Cs2RbGe2Br7 [C2/m] / ML-r2SCAN+rVV10 shifted to the HSE06 gap / refractive index at 589 nm (along c): 2.3
CaCdTe6S14 [P4_2/m] / ML-r2SCAN+rVV10 shifted to the HSE06 gap / refractive index at 589 nm (along c): 3.8
Fe2O2(TeO3) [P2_1/c] / ML-r2SCAN shifted to the HSE06 gap / refractive index at 589 nm (along c): 2.3
K2CaHgAs2 [P-4m2] / ML-r2SCAN+rVV10 shifted to the HSE06 gap / refractive index at 589 nm (along c): 3.2
RbPaAs2O6 [R-3] / ML-r2SCAN shifted to the HSE06 gap / refractive index at 589 nm (along c): 1.8
Sr2IO5 [P-1] / ML-r2SCAN shifted to the HSE06 gap / refractive index at 589 nm (along c): 1.9
Ge14H12CdO7 [Ima2] / ML-r2SCAN+rVV10 shifted to the HSE06 gap / refractive index at 589 nm (along c): 2.3
Sr3FeN3 [P6_3/m] / ML-r2SCAN shifted to the HSE06 gap / refractive index at 589 nm (along c): 2.4
Sr5V2PClO12 [F222] / ML-r2SCAN+U shifted to the HSE06 gap / refractive index at 589 nm (along c): 1.9
CdAl4As4S [R3m] / ML-r2SCAN shifted to the HSE06 gap / refractive index at 589 nm (along c): 3.0
Na2U2Ga2Br9F3 [P-31c] / ML-r2SCAN+U shifted to the HSE06 gap / refractive index at 589 nm (along c): 1.9
SrTlFe3H6F9 [P-1] / ML-r2SCAN+U shifted to the HSE06 gap / refractive index at 589 nm (along c): 1.6
Pb2Ga3Te6O16F5 [P4/mbm] / ML-r2SCAN shifted to the HSE06 gap / refractive index at 589 nm (along c): 2.0
SrPd2F8 [I-4] / ML-r2SCAN shifted to the HSE06 gap / refractive index at 589 nm (along c): 1.9
InGaTeO6 [P42nm] / ML-r2SCAN shifted to the HSE06 gap / refractive index at 589 nm (along c): 2.0
BiSF [Amm2] / ML-r2SCAN+rVV10 shifted to the HSE06 gap / refractive index at 589 nm (along c): 2.8
Rb3Y2(BO3)3 [Pna21] / ML-r2SCAN shifted to the HSE06 gap / refractive index at 589 nm (along c): 1.7
KNpN2 [R-3m] / ML-r2SCAN shifted to the HSE06 gap + SOC / refractive index at 589 nm (along c): 2.4
ClF·HF [P2_1] / ML-r2SCAN shifted to the HSE06 gap / refractive index at 589 nm (along c): 1.6
SO2F2 [Fdd2] / ML-r2SCAN+rVV10 shifted to the HSE06 gap / refractive index at 589 nm (along c): 1.5
CaCr2Se4 [P2/m] / ML-r2SCAN shifted to the HSE06 gap + SOC / refractive index at 589 nm (along c): 3.1
Sr3ScZnSiSb5 [P-1] / ML-r2SCAN+rVV10 shifted to the HSE06 gap / refractive index at 589 nm (along c): 4.0
BaLaV2O6 [P4/nmm] / ML-r2SCAN+U shifted to the HSE06 gap / refractive index at 589 nm (along c): 2.5
LaMnCr4PO10 [Imma] / ML-r2SCAN+U shifted to the HSE06 gap / refractive index at 589 nm (along c): 2.1